Surrogate-model predictions

According to ML-predicted r²SCAN+rVV10, cobalt disilicide (110) [Fm-3m] on an indium(001) [I4/mmm] substrate has a work of separation per unit area of 1.8 J m-2.
At the ML-predicted r²SCAN+rVV10 level, Ta$_{3}$S$_{2}$(010) [Aem2] on a CaMg$_{2}$Bi$_{2}$(10-11) [P-3m1] substrate (remark: this method failed a lab check: work of separation) shows a work of separation per unit area of 0.5 J m-2.
According to ML-predicted r²SCAN+rVV10, lead zirconate (001) [Pbam] on a LaCuO$_{2}$(01-12) [R-3m] substrate has a work of separation per unit area of 1.3 J m-2.
According to ML-predicted r²SCAN+rVV10, CaPtO$_{3}$(110) [Cmcm] on a silver selenate (011) [Fddd] substrate has a work of separation per unit area of 1.1 J m-2.
At the ML-predicted r²SCAN+rVV10 level, yttrium sesquicarbide (100) [I-43d] on an InGaAs$_{2}$(001) [P-4m2] [zincblende (100)] substrate (remark: this method failed a lab check: work of separation) shows a work of separation per unit area of 2 J m-2.
According to ML-predicted r²SCAN+rVV10, I41md NbAs(103) on Im-3m Ta(100) has a work of separation per unit area of 3.6 J m-2.
According to ML-predicted r²SCAN+rVV10, PtCoO$_{2}$(01-12) [R-3m] on an yttrium dihydride (111) [Fm-3m] substrate has a work of separation per unit area of 2.9 J m-2.
At the ML-predicted r²SCAN+rVV10 level, PrHg(111) [Pm-3m] on a lead telluride (110) [Fm-3m] substrate (remark: this method failed a lab check: work of separation) shows a work of separation per unit area of 1.5 J m-2.
According to ML-predicted r²SCAN+rVV10, germanium(111) [Fd-3m] on a rubidium telluride (111) [Fm-3m] substrate has a work of separation per unit area of 0.5 J m-2.
At the ML-predicted r²SCAN+rVV10 level, rubidium hydride (110) [Fm-3m] on a Li$_{2}$AgSb(110) [F-43m] substrate shows a work of separation per unit area of 0.7 J m-2.
At the ML-predicted r²SCAN+rVV10 level, copper(110) [Fm-3m] on a ZrRu(100) [Pm-3m] substrate shows a work of separation per unit area of 3.6 J m-2.
According to ML-predicted r²SCAN+rVV10, tantalum nitride (100) [Fm-3m] on a barium hexafluorosilicate (10-10) [R-3m] substrate (remark: this method failed a lab check: work of separation) has a work of separation per unit area of 0.7 J m-2.
According to ML-predicted r²SCAN+rVV10, hafnium(10-10) [P6$_{3}$/mmc] on a Zr$_{2}$Ni(110) [I4/mcm] substrate has a work of separation per unit area of 3.6 J m-2.
At the ML-predicted r²SCAN+rVV10 level, YRh$_{2}$(100) [Fd-3m] on a dihafnium silicide (101) [I4/mcm] substrate shows a work of separation per unit area of 4.2 J m-2.
According to ML-predicted r²SCAN+rVV10, Ta$_{5}$Ge$_{3}$(101) [I4/mcm] on a Pd$_{2}$Ge(11-21) [P-62m] substrate has a work of separation per unit area of 3.4 J m-2.
According to ML-predicted r²SCAN+rVV10, niobium monoxide (100) [Pm-3m] on a dimolybdenum nitride (001) [I4$_{1}$/amd] substrate has a work of separation per unit area of 5.1 J m-2.
According to ML-predicted r²SCAN+rVV10, Nb$_{4}$N$_{5}$(001) [I4/m] on a titanium monoselenide (10-10) [P6$_{3}$/mmc] substrate has a work of separation per unit area of 0.9 J m-2.
According to ML-predicted r²SCAN+rVV10, TiAlN$_{2}$(110) [P4/mmm] [rock salt (100)] on a copper aluminum ditelluride (110) [I-42d] substrate (remark: this method failed a lab check: work of separation) has a work of separation per unit area of 0.7 J m-2.
At the ML-predicted r²SCAN+rVV10 level, Fm-3m NbN(100) on I4/mmm Ca4Sb2O(001) (remark: this method failed a lab check: work of separation) shows a work of separation per unit area of 0.9 J m-2.
According to ML-predicted r²SCAN+rVV10, Ir$_{3}$Si(110) [I4/mcm] on a magnesium phosphide (100) [Ia-3] substrate (remark: this method failed a lab check: work of separation) has a work of separation per unit area of 2.8 J m-2.
At the ML-predicted r²SCAN+rVV10 level, the interface between antimony(0001) and silica(100) (rutile type) (remark: this method failed a lab check: a work of adhesion's change between two substrates) shows an interface separation energy of 0.2 J m-2.
At the ML-predicted r²SCAN+rVV10 level, magnesium silicide (110) [Fm-3m] on a magnesium germanide (110) [Fm-3m] substrate shows a work of separation per unit area of 2 J m-2.
According to ML-predicted r²SCAN+rVV10, Ni$_{3}$Sn$_{4}$(001) [C2/m] on a NbIr(101) [P4/mmm] substrate has a work of separation per unit area of 3.2 J m-2.
At the ML-predicted r²SCAN+rVV10 level, Cu$_{3}$Al(021) [Pmmn] on a ScPt$_{3}$(100) [Pm-3m] substrate shows a work of separation per unit area of 3.8 J m-2.
At the ML-predicted r²SCAN+rVV10 level, YGe(010) [Cmcm] on a copper(I) sulfide (100) [P4$_{3}$2$_{1}$2] substrate (remark: this method failed a lab check: work of separation) shows a work of separation per unit area of 1.8 J m-2.
According to ML-predicted r²SCAN+rVV10, Pm-3m YPd3(100) on I41/amd Sn(101) has a work of separation per unit area of 3 J m-2.
According to ML-predicted r²SCAN+rVV10, molybdenum mononitride (11-20) [P6$_{3}$mc] on a Sb$_{2}$Te(0001) [P-3m1] substrate has a work of separation per unit area of 1.4 J m-2.
According to ML-predicted r²SCAN+rVV10, P-3m1 SrMg2As2(0001) on P42/mnm MgF2(100) has a work of separation per unit area of 0.5 J m-2.
At the ML-predicted r²SCAN+rVV10 level, YMg(110) [Pm-3m] on a Ni$_{2}$In$_{3}$(01-11) [P-3m1] substrate shows a work of separation per unit area of 2.3 J m-2.
At the ML-predicted r²SCAN+rVV10 level, silicon nitride (10-10) [P6$_{3}$/m] on a Sr$_{3}$As$_{4}$(010) [Fdd2] substrate shows a work of separation per unit area of 1.7 J m-2.
According to ML-predicted r²SCAN+rVV10, magnesium dititanate (001) [Cmcm] on a magnesium metavanadate (001) [C2/m] substrate has a work of separation per unit area of 0.9 J m-2.
According to ML-predicted r²SCAN+rVV10, dysprosium(0001) [P6$_{3}$/mmc] on a TiGa$_{3}$(112) [I4/mmm] substrate has a work of separation per unit area of 2.7 J m-2.